Surrogate-model predictions

Compound, Method, Remark, W_sep [J m-2]
Fm-3m NiSi2(111) on P63/mmc AlTi4N3(0001), surrogate r2SCAN+rVV10, -, 4.11
CaPtO3 (001) deposited on AlGaN2 (010) [wurtzite (10-10)], surrogate r2SCAN+rVV10, -, 1.83
tetragonal PbTiO3 (210) deposited on Bi2O2Te (103), surrogate r2SCAN+rVV10, -, 1.2
I41/amd Sn(100) on P63/mmc V2AlC(10-10), surrogate r2SCAN+rVV10, -, 1.67
cubic HfO2 (110) deposited on Ba3MgNb2O9 (11-20), surrogate r2SCAN+rVV10, -, 1.71
IrGe (011) deposited on cubic La (110), surrogate r2SCAN+rVV10, -, 3.46
TbZn (110) deposited on K2O (111), surrogate r2SCAN+rVV10, this method failed a lab check: work of separation, 0.87
Mo3Si (111) deposited on Ga3PO7 (11-20), surrogate r2SCAN+rVV10, this method failed a lab check: work of separation, 3.11
V3Sn (100) deposited on Ga3PO7 (11-20), surrogate r2SCAN+rVV10, this method failed a lab check: work of separation, 2.95
Sb (0001)/C49-type TiSi2 (001) stack, surrogate r2SCAN+rVV10, "this method has passed no lab check, and failed one on pairs that react", 0.85
Fm-3m YSb(100) on P63/mmc Be(0001), surrogate r2SCAN+rVV10, -, 1.39
Au (100) deposited on Ge (110), surrogate r2SCAN+rVV10, this method failed a lab check: work of separation, 2.14
Pm-3m KTaO3(100) on F-43m ZnS(100), surrogate r2SCAN+rVV10, -, 0.92
Fm-3m TaN(100) on Fddd RuAl2(111), surrogate r2SCAN+rVV10, this method failed a lab check: work of separation, 2.26
Mo3B2 (110) deposited on Ar (111), surrogate r2SCAN+rVV10, this method failed a lab check: work of separation, 0.3
P42/mnm CoGa3(001) on P-4m2 CdZnTe2(112) [zincblende (110)], surrogate r2SCAN+rVV10, this method failed a lab check: work of separation, 1.18
Hf5Si3 (10-10) deposited on Ru (10-11), surrogate r2SCAN+rVV10, -, 5.4
Ir(111) on TaN-ended TaN(0001) (ε-TaN structure), surrogate r2SCAN+rVV10, "this method has passed no lab check, and failed one on pairs that react", 3.09
Ti3AlC (100) deposited on TiSi2 (010) (Fddd), surrogate r2SCAN+rVV10, -, 3.4
TaB2 (10-12) deposited on RbHoSe2 (10-14), surrogate r2SCAN+rVV10, this method failed a lab check: work of separation, 1.27
SiC (100) (F-43m) deposited on Rb2Te (111), surrogate r2SCAN+rVV10, -, 0.29
HfN (100) deposited on MgGeP2 (110), surrogate r2SCAN+rVV10, this method failed a lab check: work of separation, 1.76
Ag2ZnSiS4 (010) deposited on tetragonal PbTiO3 (100), surrogate r2SCAN+rVV10, -, 0.55
Ca (110) deposited on CsF (100), surrogate r2SCAN+rVV10, this method failed a lab check: work of separation, 0.47
Mo (100) deposited on LaAsTe (001), surrogate r2SCAN+rVV10, this method failed a lab check: work of separation, 2.21
LaYO3 (100) deposited on La2O2S (0001), surrogate r2SCAN+rVV10, -, 1.56
Fd-3m Ca2Nb2O7(110) on R-3m RbDyO2(10-14), surrogate r2SCAN+rVV10, -, 0.96
MgAg (111) deposited on MgAl2Se4 (0001), surrogate r2SCAN+rVV10, this method failed a lab check: work of separation, 0.4
GdVO4 (100) deposited on CuGaS2 (101), surrogate r2SCAN+rVV10, -, 0.47
RuAl (110) deposited on SrSn2As2 (0001), surrogate r2SCAN+rVV10, -, 1.73
ZrW2 (111) deposited on Al (111), surrogate r2SCAN+rVV10, -, 4.45
P-3m1 Sm2O2Se(01-11) on P4/nmm SnO(001), surrogate r2SCAN+rVV10, -, 0.33